Machine-learning estimates for real and hypothetical materials (not first-principles results).

(10-11)-oriented rhombohedral Tl2GeSeO5 surface in R-3m, from the bulk band edges by ML-r2SCAN => IP 5.8 eV
tetragonal FePtCu in P4/nmm by ML-r2SCAN => plasma energy ħω_p 6.2 eV
Be3Si on amorphous HfO2 by ML-r2SCAN (remark: a learned potential made the glass) => W_sep (unrelaxed) 3.1 J/m²
NbSe2 contact to PtSe2 monolayer by ML-r2SCAN+rVV10 with HSE06 band edges (remark: this method failed a lab check) => Schottky barrier height for electrons 1.3 eV
orthorhombic RbHfF5 in Cmce, Rb-site Sr (Sr_Rb) by ML-HSE06 (remark: further charges may be stable) => (+/0) defect level above the top of the valence band 8.0 eV
tetragonal Cu3WO6 in I41/amd, at 300 K by ML-r2SCAN+U => lattice thermal conductivity without isotope scattering 2.9 W/m-K
rhombohedral CaPtAl4Ge2 in R-3m by ML-r2SCAN => rigidity modulus 49 GPa
monoclinic Sc2SiO5 in C2/c by ML-r2SCAN, quasi-harmonic to first order => mean linear thermal expansion coefficient at 300 K from r2SCAN 5 ×10⁻⁶ K⁻¹
Bi(0001)/InTaO4(−111) interface by ML-r2SCAN+rVV10 with HSE06 band edges => Schottky barrier height for electrons 2.0 eV
Tb2IrGe6 in Cmcm by ML-r2SCAN => rigidity modulus 60 GPa
InAs0.375P0.625/MgS0.8125Se0.1875 on GaSb(001) by ML-HSE06 with spin–orbit coupling (remark: this method failed a lab check) => conduction band offset E_c(second layer) − E_c(first layer) 1.2 eV
Zr0.74Sr0.19Sc0.07O0.515N0.84 glass by ML-r2SCAN (remark: a learned potential made the glass) => dielectric constant κ (static) 25